| Crystal | Space group | Functional | Plasma frequency [eV] |
|---|---|---|---|
| In₅Ni₂La₄ | P2/m | ML-r2SCAN | 3.27 |